compound & theory & remark & E$_{c}$ − E$_{F}$ at the interface [eV] \\
\hline
Si(111) covered by PtSn$_{2}$ & ML-r2SCAN with HSE06 band edges & this method failed a lab check & 0.7 \\
SiGe(001) covered by Zr$_{3}$Si$_{2}$ & ML-r2SCAN with HSE06 band edges & this method failed a lab check & 0.5 \\
4H-SiC(000$\bar{1}$) covered by Pd$_{5}$B$_{2}$ & ML-r2SCAN with HSE06 band edges & this method failed a lab check & 1.2 \\
LaPt2 on GaAs(001) & ML-r2SCAN with HSE06 band edges & this method failed a lab check & 0.4 \\
GaN(000$\bar{1}$) covered by TaMoN & ML-r2SCAN with HSE06 band edges & this method failed a lab check & 1.0 \\
AlAs(110) covered by PtZn & ML-r2SCAN with HSE06 band edges & this method failed a lab check & 0.9 \\
Si(001) covered by CuAl & ML-r2SCAN with HSE06 band edges & this method failed a lab check & 0.5 \\
GaP(001) covered by Pt$_{7}$Cu & ML-r2SCAN with HSE06 band edges & this method failed a lab check & 1.3 \\